According to ML-r²SCAN, tetragonal Ga<sub>4</sub>Ta<sub>5</sub>Ge (P4/mmm, tetragonal) has an unscreened Drude ħω_p of 4.7 eV.
At the ML-r²SCAN level, tetragonal Bi<sub>4</sub>Pt (P4/nbm, tetragonal) shows an unscreened Drude ħω_p of 4.7 eV.
At the ML-r2SCAN+rVV10 level, Y8CuGe3Te4 (R-3m) shows an unscreened Drude ħω_p of 2.0 eV.
According to ML-r²SCAN, orthorhombic Rh<sub>3</sub>BaAsB (Pmma, orthorhombic) has an unscreened Drude ħω_p of 2.7 eV.
According to ML-r2SCAN+rVV10, monoclinic ZnAu<sub>3</sub>Ba<sub>3</sub> (C2/m, monoclinic) has an unscreened Drude ħω_p of 2.5 eV.
At the ML-r2SCAN+rVV10 level, cubic Y<sub>8</sub>La<sub>4</sub>S<sub>3</sub> (Pm-3m, cubic) shows an unscreened Drude ħω_p of 2.2 eV.
At the ML-r²SCAN level, hexagonal Mn<sub>3</sub>Zr<sub>2</sub>Sb (P6<sub>3</sub>/mmc, hexagonal) shows an unscreened Drude ħω_p of 1.8 eV.
According to ML-r²SCAN, monoclinic Pt<sub>6</sub>Ag<sub>13</sub>Zr<sub>6</sub>Sr<sub>12</sub> (Pm, monoclinic) has an unscreened Drude ħω_p of 2.0 eV.
According to ML-r²SCAN, tetragonal NiMg<sub>2</sub>CaBa (P4/mmm, tetragonal) has an unscreened Drude ħω_p of 3.3 eV.
At the ML-r²SCAN level, orthorhombic GaRhAs (C222<sub>1</sub>, orthorhombic) shows an unscreened Drude ħω_p of 3.5 eV.
According to ML-r²SCAN, cubic YFe<sub>2</sub>Si<sub>4</sub>Ru (Fd-3m, cubic) has an unscreened Drude ħω_p of 2.2 eV.
According to ML-r2SCAN+rVV10, monoclinic V<sub>2</sub>TiS<sub>6</sub> (C2/m, monoclinic) has an unscreened Drude ħω_p of 1.6 eV.